These calculated values have been blurred a little, so none is exact.

[approximate r²SCAN+rVV10 with HSE06 band edges] The n-type barrier height for LiPd (10-11) on top of In4Sn3O12 (001) (remark: this method failed a lab check: a barrier's change between two metals on one substrate) is 0.17 eV.
The approximate r²SCAN with HSE06 band edges prediction for the n-type barrier height of a film of RhPb on SiGe (110) (remark: this method failed its lab check) is about 0.8 eV.
Note on LaMg3 (111) on top of RuAl2 (001) (remark: this method failed a lab check: a barrier's change between two metals on one substrate): n-type barrier height with approximate r²SCAN+rVV10 with HSE06 band edges is about 1.0 eV.
For CuPd(110) on Ta2O5(100) (B-type pentoxide structure), the n-type barrier height expected from approximate r²SCAN+rVV10 with HSE06 band edges is about 1.2 eV.
Using approximate r²SCAN+rVV10 with HSE06 band edges, we find that the n-type barrier height for 1L InSe supported on Os (10-10) (remark: the sheet didn't stay whole; this method failed a lab check: a barrier's change between two contacts, against spectra) is about 1.08 eV.
According to approximate r²SCAN+rVV10 with HSE06 band edges, the n-type barrier height for NiTe2 (0001) on top of Cu2CdSiSe4 (010) (remark: this method failed a lab check: a barrier's change between two metals on one substrate) equals 0.65 eV.
Checked the approximate r²SCAN+rVV10 with HSE06 band edges n-type barrier height for Sb (0001) bonded to BeAl2O4 (101) and got 5.2 eV.
[approximate r²SCAN with hybrid band edges] The conduction-band offset ΔE_c (barrier for electrons) for amorphous B0.8Ti0.2O1.37N0.15 on Si (remark: a learned potential made the glass; this method failed its lab check) is 1.48 eV.
Approximate r²SCAN+rVV10 with HSE06 band edges | TaB2 (0001) on top of K2Se (111) (remark: this method failed a lab check: a barrier's change between two metals on one substrate) | n-type barrier height | about 2.7 eV
In the approximate r²SCAN with HSE06 band edges description of a film of Tl on AlGaSb2 (001) (remark: this method failed a lab check: a barrier's change between two contacts on one III–V crystal; this method failed a lab check: a barrier's change between two nitrides or other such compounds on Si or Ge), the n-type barrier height is 0.62 eV.
For a film of CuZn on diamond (111) (remark: this method failed its lab check), the n-type barrier height expected from approximate r²SCAN with HSE06 band edges is 4.72 eV.
The approximate r²SCAN with HSE06 band edges data give the n-type barrier height for a film of BeCu on 3C-SiC (100) (remark: this method failed its lab check) as about 0.58 eV.
